LiCuSb2 (Pna21), temperature: 300 / ML-r2SCAN / κ_L (avg., isotopically pure, 300 K, r2SCAN-BTE): 2.92 W m-1 K-1
La3NbO4Br6 (P6_3/m), temperature: 300 / ML-r²SCAN+rVV10 / κ_L (avg., isotopically pure, 300 K, r2SCAN-BTE): 1.69 W m-1 K-1
strontium tin copper oxide (Sr3SnCuO6) (P2_1), temp. 300 K / ML-r²SCAN+U / isotope-pure lattice thermal conductivity (LTC): 3.5 W m-1 K-1
RbCaSc4Ag3S9 (P4/nmm), temp. 300 K / ML-r2SCAN / isotope-pure lattice thermal conductivity (LTC): 1.47 W m-1 K-1
Os2Ge3 (P-4c2), temperature: 300 / ML-r2SCAN / κ_L (avg., isotopically pure, 300 K, r2SCAN-BTE): 3.3 W m-1 K-1
indium lanthanum oxide (InLa3O6) (Ibam), temperature: 300 / ML-r2SCAN / κ_L (avg., isotopically pure, 300 K, r2SCAN-BTE): 4.5 W m-1 K-1
AuSb2AsSe6 (C2/c), temp. 300 K / ML-r²SCAN+rVV10 / isotope-pure lattice thermal conductivity (LTC): 0.71 W m-1 K-1
silver thorium sulfide (Ag4ThS4) (I-42m) / ML-r2SCAN / κ_L (avg., isotopically pure, 300 K, r2SCAN-BTE): 0.50 W m-1 K-1
Ca4Se3S (P4/mmm), at 300 K / ML-r²SCAN+rVV10 / isotope-pure lattice thermal conductivity (LTC): 13.5 W m-1 K-1
rubidium terbium oxide (Rb5TbO4) (Pmmn), temp. 300 K / ML-r2SCAN / isotope-pure lattice thermal conductivity (LTC): 1.17 W m-1 K-1
Na2LiSi2B6Rh (Cm), temp. 300 K / ML-r2SCAN / isotope-pure lattice thermal conductivity (LTC): 10.1 W m-1 K-1
Rb15PrSi7Se2S21 (C2/m), temp. 300 K / ML-r²SCAN+rVV10 / isotope-pure lattice thermal conductivity (LTC): 0.39 W m-1 K-1
francium mercury fluoride (FrHgF4) (C2/c), temp. 300 K / ML-r2SCAN / isotope-pure lattice thermal conductivity (LTC): 0.74 W m-1 K-1
Sr3IO6 (R-3), temp. 300 K / ML-r2SCAN / isotope-pure lattice thermal conductivity (LTC): 3.22 W m-1 K-1
barium iridium oxide (Ba4IrO6) (R-3c), temp. 300 K / ML-r2SCAN / isotope-pure lattice thermal conductivity (LTC): 2.62 W m-1 K-1
calcium hafnium oxide (Ca2HfO4) (I4/mmm), temp. 300 K / ML-r2SCAN / isotope-pure lattice thermal conductivity (LTC): 3.14 W m-1 K-1
PaTe4I6 (C2/m), at 300 K / ML-r²SCAN+rVV10 / isotope-pure lattice thermal conductivity (LTC): 0.43 W m-1 K-1
Ca2OCl2 (P2_1/c), temp. 300 K / ML-r2SCAN / isotope-pure lattice thermal conductivity (LTC): 1.87 W m-1 K-1
Li3NbTe4 (P-43m) / ML-r2SCAN / κ_L (avg., isotopically pure, 300 K, r2SCAN-BTE): 1.09 W m-1 K-1
cesium mercury aluminum selenide (CsHgAlSe3) (C2/c), temperature: 300 / ML-r2SCAN / κ_L (avg., isotopically pure, 300 K, r2SCAN-BTE): 0.41 W m-1 K-1
AlCuSi3As2S5 (Cm) / ML-r²SCAN+rVV10 / κ_L (avg., isotopically pure, 300 K, r2SCAN-BTE): 9.9 W m-1 K-1
lead thulium copper selenide (PbTmCuSe3) (Pnma) / ML-r2SCAN / κ_L (avg., isotopically pure, 300 K, r2SCAN-BTE): 0.66 W m-1 K-1
SiCr2S4 (P213), at 300 K / ML-r2SCAN / isotope-pure lattice thermal conductivity (LTC): 5.3 W m-1 K-1
TmIn(BO3)2 (R-3), temp. 300 K / ML-r2SCAN / isotope-pure lattice thermal conductivity (LTC): 10.4 W m-1 K-1